# Values estimated by a neural network for known or invented materials (not simulated directly)

According to ML-DFT-HSE06, stillwellite-type barium borophosphate (remark: without LO-TO splitting) has a highest phonon wavenumber at q = 0 (without LO–TO splitting) of 1262 cm-1. According to ML-DFT-r2SCAN, the (101̄1) surface of rhombohedral lithium nitrate (LiNO₃) (R3̄c) (from the bulk band edges) has a VBM depth below vacuum of 7.4 eV.